Estimated by a model fitted to DFT

Q: What does estimated HSE06 give for Ga on In's site next to a vacancy of In in bixbyite In2O3 in Ia-3?
A: The binding energy (positive if they attract) (between neutral defects) is 0.35 eV.

Q: What does ML-estimated HSE06 give for a Mn_i-Sc_Ga pair in wurtzite GaN in P63mc?
A: The binding energy (positive if they attract) (between neutral defects) is 0.35 eV.

Q: What does ML-predicted HSE06 give for a F_O-Cu_Si pair in α-quartz SiO2 (remark: shallow levels aren't counted)?
A: The transition level above valence band (-1/-2) is 4.2 eV.

Task: estimate the ML-estimated HSE06 result for interstitial Cr next to interstitial Na in diamond cubic Si in Fd-3m (remark: shallow levels aren't counted).
Answer: transition level above valence band (+2/+1) 0.66 eV

Task: estimate the ML-predicted HSE06 result for P hopping between interstitial positions in wurtzite AlN in P63mc (+1 charge state).
Answer: migration barrier 1.21 eV

Q: What does surrogate r2SCAN give for Na hopping between interstitial positions in monoclinic ZrO2 in P21/c (+1 charge state)?
A: The migration barrier is 2.34 eV.

Q: What does ML-r2SCAN give for P hopping between interstitial positions in 4H-SiC in P63mc (+5 charge state)?
A: The migration barrier is 2.83 eV.

Task: estimate the ML-estimated HSE06 result for a F_i-Ti_Hf pair in HfZrO4 in Pc (an ordered alloy).
Answer: binding energy (positive if they attract) (Ti_Hf(0) + F_i(+1) → Ti_Hf–F_i(+1)) 0.31 eV

Q: What does ML-estimated HSE06 give for N on O's site next to a vacancy of O in monoclinic HfO2 in P21/c?
A: The binding energy (positive if they attract) (between neutral defects) is 2.88 eV.

Q: What does ML-estimated HSE06 give for Ba on Sc's site next to Na on Sc's site in cubic Sc2O3 in Ia-3?
A: The binding energy (positive if they attract) (Fermi level at mid-gap) is -0.27 eV.

Q: What does ML-HSE06 give for a Re_C-As_C pair in diamond (C)?
A: The binding energy (positive if they attract) (As_C(+1) + Re_C(+3) → As_C–Re_C(+4)) is -3.32 eV.

Q: What does surrogate HSE06 give for a F_i-Y_Ga pair in β-Ga2O3 in C2/m (remark: shallow levels aren't counted)?
A: The transition level below conduction band (0/-1) is 2.93 eV.

Q: What does ML-HSE06 give for a Mn_i-Al_Sr pair in tetragonal SrTiO3 (remark: shallow levels aren't counted)?
A: The transition level above valence band (+1/0) is 3.21 eV.

Q: What does ML-r2SCAN give for Co hopping between interstitial positions in θ-Al2O3 in C2/m (+3 charge state)?
A: The migration barrier is 1.33 eV.

Task: estimate the ML-estimated HSE06 result for Ag on Be's site next to interstitial O in wurtzite BeO in P63mc (remark: shallow levels aren't counted).
Answer: transition level above valence band (+2/+1) 0.21 eV

Task: estimate the ML-predicted r2SCAN result for Zr hopping between interstitial positions in zinc blende ZnTe in F-43m (+2 charge state).
Answer: migration barrier 1.53 eV